| compound | symmetry | theory | unscreened plasma energy (minimum over polarisation directions) [eV] |
|---|---|---|---|
| Ga₆Hf₂Ir₃NiSr₃ | I4̄m2 | ML-r²SCAN | 1.84 |
| Sr3Ca4Zn | P4/mmm | ML-r²SCAN | 2.90 |
| Al₃Hf₂IrZn₂Zr | Amm2 | ML-r²SCAN | 2.50 |
| Sr2Mg5Be6Zn6 | Cm | ML-r²SCAN | 3.03 |
| W2Ir9Si | P4/mmm | ML-r²SCAN | 3.18 |
| Ge₂IrLa₅ | Pbam | ML-r²SCAN | 1.60 |
| Al₃Ca₂CuGa₆Rh | Pm | ML-r²SCAN | 3.03 |
| BiHfO₆Ra₂ | I4/m | ML-r²SCAN | 2.39 |
| LaNiRh₂ | Immm | ML-r²SCAN | 3.06 |
| Al₁₂Au₁₀Nb₆Si₁₈W₉ | R3 | ML-r²SCAN | 1.22 |
| Ca₃Pd₂Pt₄Si₆Ta₂ | P2₁/c | ML-r²SCAN | 1.50 |
| Cr₂MoRh | Amm2 | ML-r²SCAN | 2.83 |
| Al₇Bi₃Mn₄V₆Zr₄ | Pm | ML-r²SCAN | 1.04 |
| Ga₅RuSn | P4/mmm | ML-r²SCAN | 5.08 |
| Cu₂Ga₄HfNb | P4mm | ML-r²SCAN | 3.42 |
| CaIr₂Rh₃ | P6/mmm | ML-r²SCAN | 4.73 |